Rough figures, taken from calculations and perturbed at random

At the approximate hybrid DFT (HSE06) level, a pair made of a Ta dopant on a Hf site and an Y dopant on a Hf site in monoclinic HfO₂ shows an association energy (positive if bound) for neutral defects of 4.16 eV.
At the approximate hybrid DFT (HSE06) level, a pair made of a Mg dopant on an Al site and a N dopant on an O site in corundum (Al₂O₃) shows an association energy (positive if bound) for (Mg_Al-N_O)²⁺ formed from Mg_Al⁻ + N_O³⁺ of 1.63 eV.
According to approximate hybrid DFT (HSE06), a pair made of a La dopant on a Zr site and a La dopant on a Zr site in m-ZrO₂ (remark: the host may rearrange around La_Zr–La_Zr(+2); the host may rearrange around La_Zr(+1)) has an association energy (positive if bound) for (La_Zr-La_Zr)²⁺ formed from La_Zr⁺ + La_Zr⁺ of 0.02 eV.
According to approximate hybrid DFT (HSE06), C on Ga's site next to Cd on Ga's site in wurtzite GaN [P63mc] has an association energy (positive if bound) for Fermi energy at mid-gap of 0.86 eV.
According to approximate hybrid DFT (HSE06), a pair made of a substitutional Ga impurity and a substitutional Pt impurity in Si-I has an association energy (positive if bound) for Fermi energy at the valence band edge of 1.17 eV.
According to approximate hybrid DFT (HSE06), a pair made of a C dopant on a N site and a P dopant on a Si site in beta-Si₃N₄ has an association energy (positive if bound) for (C_N-P_Si)²⁻ formed from C_N⁻ + P_Si⁻ of 0.19 eV.
At the approximate hybrid DFT (HSE06) level, a pair made of a Mg dopant on a Si site and a C interstitial in 4H-SiC (remark: Mg_Si–C_i can rearrange into a lower defect) shows an association energy (positive if bound) for (Mg_Si-Cᵢ)⁰ formed from Mg_Si⁻ + Cᵢ⁺ of 2.95 eV.
At the approximate hybrid DFT (HSE06) level, a pair made of a Fe dopant on a Ga site and a Zn dopant on a Ga site in monoclinic Ga₂O₃ shows an association energy (positive if bound) for (Fe_Ga-Zn_Ga)²⁺ formed from Fe_Ga⁺ + Zn_Ga⁺ of 0.03 eV.
According to approximate hybrid DFT (HSE06), a pair made of a Ti dopant on a Hf site and an Y dopant on a Zr site in HfZrO₄ [#7] (an ordered alloy) (remark: the host may rearrange around Ti_Hf–Y_Zr(+1)) has an association energy (positive if bound) for (Ti_Hf-Y_Zr)⁺ formed from Ti_Hf⁺ + Y_Zr⁰ of 0.7 eV.